Machine-learning estimates, not calculations

{"formula": "L12 Ni₃Si (100)/monoclinic ScTaO₄ (110)", "xc": "estimated r2SCAN+rVV10", "remark": "this method failed a lab check: work of separation", "work of separation [J/m²]": 1.5}
{"formula": "α-V₂C (010)/hexagonal LiPd (0001)", "xc": "estimated r2SCAN+rVV10", "work of separation [J/m²]": 3.5}
{"formula": "L21 Co₂FeAl (111)/hexagonal Ru (0001)", "xc": "estimated r2SCAN+rVV10", "work of separation [J/m²]": 4.7}
{"formula": "hexagonal MoS₂ (0001)/cubic Tl₂PtCl₆ (111)", "xc": "estimated r2SCAN+rVV10", "work of separation [J/m²]": 0.3}
{"formula": "P63/mmc Er(0001) on Fm-3m YSe(100)", "xc": "estimated r2SCAN+rVV10", "work of separation [J/m²]": 1.5}
{"formula": "Fd-3m YPt2(111) on P42/nmc ZrO2(100)", "xc": "estimated r2SCAN+rVV10", "remark": "this method failed a lab check: work of separation", "work of separation [J/m²]": 2.1}
{"formula": "tetragonal Y₂BiO₂ (001)/orthorhombic ZrGeTe₄ (010)", "xc": "estimated r2SCAN+rVV10", "remark": "this method failed a lab check: work of separation", "work of separation [J/m²]": 1.9}
{"formula": "cubic InP (111)B/cubic AlAs (111)B", "xc": "estimated r2SCAN+rVV10", "work of separation [J/m²]": 1.7}